Properties predicted by machine learning (not simulated directly)

Compound	Theory	Remark	Electron barrier from the first layer into the second [eV]
junction between AlₓGa₁₋ₓSb (x = 0.5) and AlₓGa₁₋ₓSb (x = 0.375), pseudomorphic on GaAs(001)	ML-HSE06 with spin–orbit coupling	this method failed a lab check	0.05